compound  symmetry  method  remark  predicted volume deformation potential of the band gap a_V [eV]
FeH4C4O6  C2/c  ML-DFT-r2SCAN  -  2.75
As4H8N2O13Ti  P-1  ML-r2SCAN+rVV10  -  -0.20
F8Rb2ZnZr  C2  ML-DFT-r2SCAN  -  0.39
SrWRh2Bi2  Pmn21  ML-DFT-r2SCAN  -  -0.12
Ba2MgSnS5  Cmc21  ML-r2SCAN+rVV10  -  0.47
AlTl4Sb3S8  P31  ML-r2SCAN+rVV10  -  2.92
Bi2NaNbO6  P2_1/c  ML-DFT-r2SCAN  -  0.76
Bi3Ca3Y  P2_13  ML-r2SCAN+rVV10  -  1.71
BaAl2TeO6  P4mm  ML-DFT-r2SCAN  -  0.07
O6PSr2Y  C2/m  ML-DFT-r2SCAN  -  -5.93
Al4SnO8  C2/m  ML-DFT-r2SCAN  -  -8.27
Cs3NaBe2H8  P-3m1  ML-DFT-r2SCAN  -  -0.40
CsNa4O5Sb  P-1  ML-DFT-r2SCAN  -  -3.30
Cs2PS5  P-1  ML-r2SCAN+rVV10  -  0.70
As3CsMg4  P4/mmm  ML-DFT-r2SCAN  -  0.66
AgBiCaCl6  P4_2nm  ML-DFT-r2SCAN  -  1.55
As2Ir8Sb7Ti7  C2/c  ML-DFT-r2SCAN  -  -0.39
CoF4Tl2  Pccn  ML-r2SCAN+U  -  1.30
Ba2Ge7Mg12  Pnma  ML-DFT-r2SCAN  -  0.18
Ca7N9NbSn2  P2_1/m  ML-DFT-r2SCAN  -  -1.83
CaW2O4  Pnma  ML-r2SCAN+U  -  0.40
Cl2CsNO3Zn  P6_3/mmc  ML-DFT-r2SCAN  -  0.54
CdGa2Se4  P-42m  ML-DFT-r2SCAN  -  -2.77
Ag2S3Se  Cc  ML-DFT-r2SCAN  -  1.95
Ba4Th3O10  Pbca  ML-DFT-r2SCAN  -  -0.67
BaGeO8S2  R-3m  ML-DFT-r2SCAN  -  -1.02
Ag5Co2F12  C2/m  ML-r2SCAN+U  -  1.14
CaRuTeO6  P21/c  ML-DFT-r2SCAN  -  0.33
CoLaO6Sb  C2  ML-r2SCAN+U  -  1.21
BaBeF6Mg  P-31c  ML-DFT-r2SCAN  -  -4.81
AcYHo2Al2O9  P-3m1  ML-DFT-r2SCAN  4f levels left out  -1.16
AsNaO4Zn  P6_3  ML-DFT-r2SCAN  -  -1.31